Surrogate-model predictions for materials that may not exist (not simulated directly).

ML-r2SCAN+rVV10 with HSE06 band edges predicts that P4/nmm ThOTe(001) on Pa-3 PtAs2(110) has a VBO (ThOTe relative to PtAs2) of -0.24 eV.
ML-r²SCAN gives NbCu4In5 [P4/mmm] a predicted band gap E_g of 0.00 eV.
ML-r2SCAN+U predicts that SrNi2F6 [P42/mnm] (at 300 K) has an isotopically pure lattice thermal conductivity of 3.3 W/m·K.
ML-HSE06 with spin–orbit coupling gives GaAs/Si1−xGex (x = 0.65625) grown on Cd0.3125Mg0.6875S(110) (remark: this method failed a lab check) a VBO (GaAs relative to Si0.34375Ge0.65625) of -0.39 eV.
ML-r2SCAN+rVV10 predicts that FrRb3Na2Br6 [C2/m] has a hole effective mass of 3.9 m_e.
ML-r²SCAN gives tetragonal TaTi4V [P4/mmm] a plasma frequency ω_p of 3.52 eV.
ML-r²SCAN predicts that orthorhombic Lu4HfO8 [Cmcm] (temperature: 300) has a directionally averaged lattice thermal conductivity κ_l at 300 K for a monoisotopic composition (Peierls–Boltzmann equation, r2SCAN) of 10.8 W/m·K.
ML-r2SCAN+rVV10 gives P6/mmm TiB2(10-12) on F-43m ZnSe(110) (remark: this method failed a lab check) an ideal work of separation of 1.99 J m-2.